Neural-network predictions for known or invented materials (not simulated directly)

Rh4FeZn5 [P4/mmm] by ML-r2SCAN meta-GGA -> incompressibility K 180 GPa
Nb2TcOs [Fm-3m] by ML-r2SCAN meta-GGA -> mass density 12.4 g/cc